interface of NaTa0.25Nb0.75O3 with BaTiO3, strained to KTaO3 (001)
functional: an ML model of a dielectric-dependent hybrid+SOC
remark: this method failed a lab check
electron barrier from the first layer into the second: 0.13 eV

interface of KNbO3 with PbTiO3, strained to LaScO3 (001)
functional: an ML model of a dielectric-dependent hybrid+SOC
remark: this method failed a lab check
electron barrier from the first layer into the second: 0.38 eV

interface of LaGaO3 with Ba0.5Pb0.5HfO3, strained to KNbO3 (001)
functional: an ML model of a dielectric-dependent hybrid+SOC
remark: this method failed a lab check
electron barrier from the first layer into the second: -1.09 eV

PbZr0.25Sn0.75O3/BaTiO3 on SmScO3(001)
functional: an ML model of a dielectric-dependent hybrid+SOC
remark: this method failed a lab check
electron barrier from the first layer into the second: -0.57 eV

interface of BaZr0.5Ti0.5O3 with Ba0.5Ca0.5Hf0.5Ti0.5O3, strained to SrTiO3 (001)
functional: an ML model of a dielectric-dependent hybrid+SOC
remark: this method failed a lab check
electron barrier from the first layer into the second: 0.20 eV

interface of β-(Al0.375Ga0.625)2O3 with β-AlGaO3, strained to β-In0.25Ga1.75O3 (010)
functional: an ML model of a dielectric-dependent hybrid+SOC
remark: this method failed a lab check
electron barrier from the first layer into the second: 0.30 eV

interface of LaGaO3 with NaNbO3, strained to Ba0.5Pb0.5TiO3 (001)
functional: an ML model of a dielectric-dependent hybrid+SOC
remark: this method failed a lab check
electron barrier from the first layer into the second: -2.28 eV

interface of Na0.5Ag0.5NbO3 with YScO3, strained to La0.5Bi0.5ScO3 (001)
functional: an ML model of a dielectric-dependent hybrid+SOC
remark: this method failed a lab check
electron barrier from the first layer into the second: 3.34 eV

β-Ga2O3/β-Al1.25Ga0.75O3 on β-Ga2O3(−201)
functional: an ML model of a dielectric-dependent hybrid+SOC
remark: this method failed a lab check
electron barrier from the first layer into the second: 1.03 eV

interface of PbTiO3 with LaLu0.75Y0.25O3, strained to SrHfO3 (001)
functional: an ML model of a dielectric-dependent hybrid+SOC
remark: this method failed a lab check
electron barrier from the first layer into the second: 3.61 eV

interface of β-Al0.75In0.5Ga0.75O3 with β-AlIn0.5Ga0.5O3, strained to β-In0.25Ga1.75O3 (010)
functional: an ML model of a dielectric-dependent hybrid+SOC
remark: this method failed a lab check
electron barrier from the first layer into the second: 0.08 eV

β-In0.25Ga1.75O3/β-Al0.25In0.25Ga1.5O3 on β-Al0.75In0.25GaO3(010)
functional: an ML model of a dielectric-dependent hybrid+SOC
remark: this method failed a lab check
electron barrier from the first layer into the second: 0.23 eV

interface of β-(Al0.625Ga0.375)2O3 with β-Al1.5In0.25Ga0.25O3, strained to β-Al0.5Ga1.5O3 (001)
functional: an ML model of a dielectric-dependent hybrid+SOC
remark: this method failed a lab check
electron barrier from the first layer into the second: -0.26 eV

interface of NaNbO3 with Y0.5Bi0.5GaO3, strained to SrZr0.75Hf0.25O3 (001)
functional: an ML model of a dielectric-dependent hybrid+SOC
remark: this method failed a lab check
electron barrier from the first layer into the second: 1.51 eV

interface of β-(In0.125Ga0.875)2O3 with β-(Al0.75Ga0.25)2O3, strained to β-Al0.75Ga1.25O3 (−201)
functional: an ML model of a dielectric-dependent hybrid+SOC
remark: this method failed a lab check
electron barrier from the first layer into the second: 1.35 eV

interface of NaSbO3 with AgSbO3, strained to CaTiO3 (001)
functional: an ML model of a dielectric-dependent hybrid+SOC
remark: this method failed a lab check
electron barrier from the first layer into the second: -1.22 eV

β-Al1.25Ga0.75O3/β-Ga2O3 on β-Al0.25Ga1.75O3(−201)
functional: an ML model of a dielectric-dependent hybrid+SOC
remark: this method failed a lab check
electron barrier from the first layer into the second: -1.06 eV

interface of K0.5Ag0.5Nb0.5Sb0.5O3 with SrHfO3, strained to Sr0.5Pb0.5Sn0.25Ti0.75O3 (001)
functional: an ML model of a dielectric-dependent hybrid+SOC
remark: this method failed a lab check
electron barrier from the first layer into the second: 1.92 eV

interface of β-AlGaO3 with β-Al1.5In0.25Ga0.25O3, strained to β-Al0.75Ga1.25O3 (010)
functional: an ML model of a dielectric-dependent hybrid+SOC
remark: this method failed a lab check
electron barrier from the first layer into the second: -0.18 eV

interface of SrSn0.5Ti0.5O3 with La0.5Bi0.5LuO3, strained to KTa0.5Sb0.5O3 (001)
functional: an ML model of a dielectric-dependent hybrid+SOC
remark: this method failed a lab check
electron barrier from the first layer into the second: 0.01 eV

interface of β-Al0.5In0.25Ga1.25O3 with β-(Al0.375Ga0.625)2O3, strained to β-AlIn0.25Ga0.75O3 (−201)
functional: an ML model of a dielectric-dependent hybrid+SOC
remark: this method failed a lab check
electron barrier from the first layer into the second: 0.31 eV

interface of β-Al0.25In0.5Ga1.25O3 with β-(Al0.125Ga0.875)2O3, strained to β-In0.25Ga1.75O3 (001)
functional: an ML model of a dielectric-dependent hybrid+SOC
remark: this method failed a lab check
electron barrier from the first layer into the second: 0.26 eV

interface of Ca0.5Pb0.5Zr0.25Ti0.75O3 with CaTiO3, strained to KTa0.25Sb0.75O3 (001)
functional: an ML model of a dielectric-dependent hybrid+SOC
remark: this method failed a lab check
electron barrier from the first layer into the second: 0.10 eV

interface of K0.5Ag0.5Nb0.5Sb0.5O3 with PbTiO3, strained to PbHfO3 (001)
functional: an ML model of a dielectric-dependent hybrid+SOC
remark: this method failed a lab check
electron barrier from the first layer into the second: -0.56 eV

La0.5Y0.5InO3/PbSnO3 on SrTiO3(001)
functional: an ML model of a dielectric-dependent hybrid+SOC
remark: this method failed a lab check
electron barrier from the first layer into the second: -1.40 eV

interface of YGaO3 with KTa0.5Nb0.5O3, strained to SrTiO3 (001)
functional: an ML model of a dielectric-dependent hybrid+SOC
remark: this method failed a lab check
electron barrier from the first layer into the second: -2.50 eV

NaTaO3/AgTaCa3 on LSAT(001)
functional: an ML model of a dielectric-dependent hybrid+SOC
remark: this method failed a lab check
electron barrier from the first layer into the second: 0.52 eV

interface of PbSnO3 with KNbO3, strained to Ba0.5Pb0.5TiO3 (001)
functional: an ML model of a dielectric-dependent hybrid+SOC
remark: this method failed a lab check
electron barrier from the first layer into the second: -0.70 eV

interface of Y0.5Bi0.5InO3 with CaSnO3, strained to BaHf0.25Ti0.75O3 (001)
functional: an ML model of a dielectric-dependent hybrid+SOC
remark: this method failed a lab check
electron barrier from the first layer into the second: -1.14 eV

interface of PbTiO3 with Ba0.5Pb0.5Zr0.75Ti0.25O3, strained to SrTiO3 (001)
functional: an ML model of a dielectric-dependent hybrid+SOC
remark: this method failed a lab check
electron barrier from the first layer into the second: 0.66 eV

interface of Ba0.5Pb0.5Hf0.5Ti0.5O3 with PbTiO3, strained to LaAl0.25Sc0.75O3 (001)
functional: an ML model of a dielectric-dependent hybrid+SOC
remark: this method failed a lab check
electron barrier from the first layer into the second: -0.71 eV

interface of β-(Al0.25Ga0.75)2O3 with β-Al0.5In0.25Ga1.25O3, strained to β-Al1.5In0.5O3 (001)
functional: an ML model of a dielectric-dependent hybrid+SOC
remark: this method failed a lab check
electron barrier from the first layer into the second: -0.19 eV